Au2HgSiS4 (P1), Hg vacancy, under the most favorable growth conditions for the defect; ML-r2SCAN+rVV10 with HSE06 band edges (remark: further charges may be stable); defect formation energy E^f for a mid-gap Fermi level: 0.67 eV
YTaO4 (C2/c), Li in an interstitial position; an ML model of the study of a defect (r2SCAN, against HSE06's band edges) (remark: further charges may be stable); formation energy of the defect with the Fermi level at mid-gap, under growth conditions that favour it: -0.24 eV
RuAs2 (P21/c), Sn on As's site, in the growth that favours it most; ML-r2SCAN with HSE06 band edges (remark: further charges may be stable); defect formation energy E^f for a mid-gap Fermi level: 0.97 eV
CaZn2Sb2 (P-3m1), Gd on Zn's site, in the growth that favours it most; ML-r2SCAN+rVV10 with HSE06 band edges (remark: further charges may be stable); defect formation energy E^f for a mid-gap Fermi level: 1.63 eV
Bi7V3O18 (P1), Bi vacancy, in the growth that favours it most; ML-r2SCAN with HSE06 band edges (remark: further charges may be stable); defect formation energy E^f for a mid-gap Fermi level: 1.76 eV
ordered Hg0.25Zn0.75Te (Pmn2_1), Bi incorporated on the Hg sublattice, under the most favorable growth conditions for the defect; ML-r2SCAN+rVV10 with HSE06 band edges (remark: further charges may be stable); defect formation energy E^f for a mid-gap Fermi level: 1.20 eV
Tb(NO3)3 (P2_1/c), N vacancy, under the most favorable growth conditions for the defect; ML-r2SCAN+rVV10 with HSE06 band edges (remark: further charges may be stable); defect formation energy E^f for a mid-gap Fermi level: 2.80 eV
Pb5As3O9Cl (P63/m), N on O's site, in the growth that favours it most; ML-r2SCAN with HSE06 band edges (remark: further charges may be stable); defect formation energy E^f for a mid-gap Fermi level: 2.56 eV
Bi2Ge3O9 (P6_3/m), Al incorporated on the Ge sublattice, under the most favorable growth conditions for the defect; ML-r2SCAN with HSE06 band edges (remark: further charges may be stable); defect formation energy E^f for a mid-gap Fermi level: 0.20 eV
tetragonal double perovskite Sr2GaSbO6, Gd incorporated on the Sr sublattice, under the most favorable growth conditions for the defect; ML-r2SCAN with HSE06 band edges (remark: further charges may be stable); defect formation energy E^f for a mid-gap Fermi level: -0.73 eV
LiPrO2 (P2_1/c), C incorporated on the O sublattice, under the most favorable growth conditions for the defect; ML-r2SCAN with HSE06 band edges (remark: further charges may be stable); defect formation energy E^f for a mid-gap Fermi level: 3.11 eV
Ag2ZnGeS4 (I-4), Pm incorporated on the Zn sublattice; an ML model of the study of a defect (r2SCAN, against HSE06's band edges, with one trapped carrier's self-interaction removed) (remark: further charges may be stable); formation energy of the defect with the Fermi level at mid-gap, under growth conditions that favour it: 1.34 eV
Ca3TeSe2 (P6_3/mmc), Br incorporated on the Se sublattice, under the most favorable growth conditions for the defect; ML-r2SCAN+rVV10 with HSE06 band edges (remark: further charges may be stable); defect formation energy E^f for a mid-gap Fermi level: -0.79 eV
Sc2MoN4 (Fd-3m), K incorporated on the Sc sublattice, under the most favorable growth conditions for the defect; ML-r2SCAN with HSE06 band edges (remark: further charges may be stable); defect formation energy E^f for a mid-gap Fermi level: 5.35 eV
CdSbP (C2), H in an interstitial position, under the most favorable growth conditions for the defect; ML-r2SCAN+rVV10 with HSE06 band edges (remark: further charges may be stable); defect formation energy E^f for a mid-gap Fermi level: 1.04 eV
V2NiRuSn2 (I-42d), P incorporated on the Sn sublattice, under the most favorable growth conditions for the defect; ML-r2SCAN with HSE06 band edges (remark: further charges may be stable); defect formation energy E^f for a mid-gap Fermi level: 0.96 eV
CaCd2Te3 (Cc), Na incorporated on the Ca sublattice, under the most favorable growth conditions for the defect; ML-r2SCAN+rVV10 with HSE06 band edges (remark: further charges may be stable); defect formation energy E^f for a mid-gap Fermi level: 0.24 eV
C15H16O4 (P21), Al on H's site, in the growth that favours it most; ML-r2SCAN with HSE06 band edges (remark: further charges may be stable); defect formation energy E^f for a mid-gap Fermi level: 4.55 eV
CoV(BO3)2 (P-1), O vacancy, in the growth that favours it most; ML-r2SCAN with HSE06 band edges (remark: further charges may be stable); defect formation energy E^f for a mid-gap Fermi level: 1.95 eV
Ca11Al14O32 (C2), Zn incorporated on the Al sublattice; an ML model of the study of a defect (r2SCAN, against HSE06's band edges, with one trapped carrier's self-interaction removed) (remark: further charges may be stable); formation energy of the defect with the Fermi level at mid-gap, under growth conditions that favour it: 1.27 eV
Cu2CdGeTe3Se (Cm), Ni in an interstitial position; an ML model of the study of a defect (r2SCAN+rVV10, against HSE06's band edges) (remark: further charges may be stable); formation energy of the defect with the Fermi level at mid-gap, under growth conditions that favour it: 1.67 eV
gamma-Ca3(PO4)2, Mg incorporated on the Ca sublattice, under the most favorable growth conditions for the defect; ML-r2SCAN with HSE06 band edges (remark: further charges may be stable); defect formation energy E^f for a mid-gap Fermi level: 0.87 eV
PtGeSb (Pbca), Ru incorporated on the Sb sublattice, under the most favorable growth conditions for the defect; ML-r2SCAN with HSE06 band edges (remark: further charges may be stable); defect formation energy E^f for a mid-gap Fermi level: 2.60 eV
LaCuTeS (P2_1/c), Mg incorporated on the La sublattice, under the most favorable growth conditions for the defect; ML-r2SCAN with HSE06 band edges (remark: further charges may be stable); defect formation energy E^f for a mid-gap Fermi level: 1.08 eV